# Neural-network predictions for real and hypothetical materials

AuV deposited on a-Al2O3 | ML-r2SCAN (remark: a learned potential made the glass; this method failed a lab check) | gate electrode EWF 4.42 eV
AgI(111)B/trigonal SiO2(10-11) interface, lattice match 2 | ML-r2SCAN+rVV10 (remark: this method failed a lab check) | ideal work of separation (W_sep) 1.14 J/m²